- Mg<sub>3</sub>LuNa<sub>2</sub>I<sub>8</sub>Cl<sub>3</sub> (#15): ML-r²SCAN effective mass of electrons 1.3 m0
- GaZrMgBSe<sub>6</sub> (#82): ML-r²SCAN+rVV10 effective mass of electrons 0.8 m0
- AgLaSr<sub>2</sub>O<sub>4</sub> (#10): ML-r²SCAN+rVV10 effective mass of electrons 0.8 m0
- C<sub>22</sub>H<sub>16</sub>Br<sub>2</sub>F<sub>6</sub>O<sub>4</sub> (#2): ML-r²SCAN+rVV10 effective mass of electrons 7 m0
- Hf<sub>2</sub>Ba<sub>3</sub>S<sub>7</sub> (#65): ML-r²SCAN+rVV10 effective mass of electrons 0.3 m0
- Fr9K3Te8Pb6O36 (P-3m1): ML-r²SCAN effective mass of electrons 0.6 m0
- K<sub>4</sub>TeS<sub>3</sub>O<sub>12</sub> (#150): ML-r²SCAN effective mass of electrons 3 m0
- Zr<sub>2</sub>LaF<sub>11</sub> (#72): ML-r²SCAN effective mass of electrons 5 m0
- KAsF4 (P21): ML-r²SCAN effective mass of electrons 2.5 m0
- In<sub>2</sub>Si<sub>10</sub>H<sub>12</sub>O<sub>11</sub> (#81): ML-r²SCAN+rVV10 effective mass of electrons 1.5 m0
- C<sub>5</sub>H<sub>3</sub>Ag<sub>2</sub>N<sub>3</sub>O<sub>5</sub> (#14): ML-r²SCAN+rVV10 effective mass of electrons 5 m0
- C<sub>16</sub>H<sub>14</sub>Cl<sub>2</sub>N<sub>2</sub>O<sub>2</sub> (#2): ML-r²SCAN+rVV10 effective mass of electrons 5 m0
- YLiSiO<sub>4</sub> (#14): ML-r²SCAN effective mass of electrons 0.6 m0
- ZrNa<sub>2</sub>KCl<sub>5</sub> (#12): ML-r²SCAN+rVV10 effective mass of electrons 4 m0
- CdZnV<sub>4</sub>O<sub>12</sub> (#194): ML-r²SCAN+U+rVV10 effective mass of electrons 6 m0
- Cs<sub>6</sub>O<sub>5</sub>PCl (#216): ML-r²SCAN effective mass of electrons 0.5 m0
- ZnCdK<sub>2</sub>F<sub>6</sub> (#123): ML-r²SCAN effective mass of electrons 0.5 m0
- trigonal HAcCuO3 (No. 162): ML-r²SCAN effective mass of electrons 3 m0
- Ag<sub>3</sub>Tl<sub>2</sub>NaRb<sub>2</sub>Br<sub>8</sub> (#2): ML-r²SCAN+rVV10 effective mass of electrons 0.7 m0
- Sc<sub>2</sub>IBr<sub>2</sub> (#12): ML-r²SCAN+rVV10 effective mass of electrons 2.6 m0
- IrAgK<sub>2</sub>Cl<sub>6</sub> (#148): ML-r²SCAN+rVV10 effective mass of electrons 0.7 m0
- OsLi<sub>2</sub>Br<sub>6</sub> (#12): ML-r²SCAN+rVV10 effective mass of electrons 7 m0
- MoZnBa<sub>2</sub>O<sub>6</sub> (#225): ML-r²SCAN effective mass of electrons 1.7 m0
- C10H12CoNO7P (P-1): ML-r²SCAN+rVV10 effective mass of electrons 7 m0
- C<sub>9</sub>H<sub>7</sub>ClN<sub>2</sub> (#2): ML-r²SCAN+rVV10 effective mass of electrons 5 m0
- Rb<sub>2</sub>NaCrC<sub>6</sub>N<sub>6</sub> (#225): ML-r²SCAN effective mass of electrons 3 m0
- PdC<sub>8</sub>O<sub>2</sub>F<sub>2</sub>H<sub>10</sub>I<sub>2</sub> (#2): ML-r²SCAN+rVV10 effective mass of electrons 6 m0
- Ba6Ru3O12I2 (P-3m1): ML-r²SCAN effective mass of electrons 7 m0
- K<sub>2</sub>BeC<sub>4</sub>O<sub>8</sub> (#62): ML-r²SCAN effective mass of electrons 9 m0
- Sb<sub>12</sub>Ru<sub>8</sub>O<sub>25</sub>F<sub>10</sub> (#14): ML-r²SCAN+rVV10 effective mass of electrons 6 m0
- C15H14BrN2O3V (Pc): ML-r²SCAN+rVV10 effective mass of electrons 12 m0
- HgMg<sub>7</sub>TeS<sub>7</sub> (#140): ML-r²SCAN effective mass of electrons 0.25 m0